ML-DFT-r2SCAN predicts that Mo2TcSe4 [P-1, #2] has a ρ(300 K) of 168 μΩ-cm.

ML-DFT-r2SCAN gives Hf12Pd5O15 [Pmn21] a compression modulus of 190 GPa.

ML-r2SCAN+rVV10 predicts that a (001)-oriented IrZn2Sb surface [P2_1, #4] has a work function φ of 4.5 eV.

ML-HSE06 + spin-orbit coupling predicts that the junction between CdS0.875Se0.125 and Al0.5Ga0.5As, pseudomorphic on InP(001) (remark: this method failed a lab check) has a hole barrier from CdS0.875Se0.125 into Al0.5Ga0.5As of -1.2 eV.

ML-r2SCAN+U gives BaV3O8 [P21/m] an electron effective mass of 7 m0.

ML-HSE06+D3 predicts that Cd2SbBr [I-42d] has a formation energy of -0.3 eV/atom.

ML-DFT-r2SCAN predicts that a (112)-oriented CsNa2CuS2 surface [I4/mmm, #139] has an ionization energy of 3.2 eV.

ML-DFT-r2SCAN predicts that the (111) surface of Fr2CdTeO6 [Fm-3m] has an ionization energy of 4.4 eV.

ML-r2SCAN+rVV10 predicts that In3BSb2As2 [Cc, #9] (at 300 K) has a κL (isotopically pure) of 9 W m-1 K-1.

ML-DFT-r2SCAN gives KZr4VI2O14 [Cm, #8] a hole effective mass mh* of 7 m0.

ML-r2SCAN+rVV10 predicts that RhTe6Br3 [R-3c] (at 300 K) has a κL (isotopically pure) of 1.0 W m-1 K-1.

ML-DFT-r2SCAN predicts that YCoIr3 [Pm-3m, #221] has a predicted energy band gap of 0.0 eV.

ML-HSE06 + spin-orbit coupling predicts that InAs0.6875P0.25Sb0.0625/In0.375Al0.625As0.25P0.75 on InP0.6875Sb0.3125(001) (remark: this method failed a lab check) has an electron barrier from InAs0.6875P0.25Sb0.0625 into In0.375Al0.625As0.25P0.75 of 0.7 eV.

ML-r2SCAN+rVV10 with HSE06 band edges gives a Cu(100) (Fm-3m)/CuBSe2(110) (I-42d) Schottky contact (remark: this method failed a lab check) an electron Schottky barrier of 1.4 eV.

ML-HSE06 on a learned potential's paths gives rubidium vacancy migration in Rb2Pu3O8(SeO3)2 [P-1, #2] (ion charge: 2, path: the easiest) an activation energy for migration of 1.0 eV.

ML-r2SCAN+rVV10 predicts that Si0.54H0.46 glass (ρ = 1.881 g/cm³) (remark: a learned potential made the glass) has a formation energy per atom of 0.2 eV/atom.

ML-DFT-r2SCAN predicts that Rb2K4CdP2Te [P4/mmm, #123] has a predicted energy band gap of 1.0 eV.

ML-DFT-r2SCAN gives a (211)-oriented MgBeGa2 surface [P4/mmm, #123] a surface formation energy of 0.7 J/m².

ML-r2SCAN with hybrid band edges predicts that a-Si0.8Tm0.2O1.9 on top of Si3Ge (remark: a learned potential made the glass; this method failed a lab check; 4f levels left out) has a conduction band offset (CBO, Si0.8Tm0.2O1.9 relative to Si3Ge) of 2.9 eV.

ML-DFT-r2SCAN predicts that Cu2La2Sn3 [Cmcm, #63] has a compression modulus of 74 GPa.

an ML model of the study of adsorption in HSE06 (starting from r2SCAN's structures) predicts that a (10-10)-oriented CuAuTe3 surface [P3m1, #156] has an adsorption energy E_ads of H at the HSE06 level of 0.2 eV.

ML-TASK predicts that Sr15SiGe2Sb2P4 [C2/c, #15] has a predicted energy band gap of 1.4 eV.

ML-r2SCAN+rVV10 predicts that the GaTe homobilayer (remark: this method failed a lab check) has an energy per unit area required to separate the layers of 0.23 J/m².

ML-r2SCAN+rVV10 gives the K(110)/PdCoO2(01−12) interface (remark: this method failed a lab check) a reversible work per unit area to separate the interface into two free surfaces of 1.5 J/m².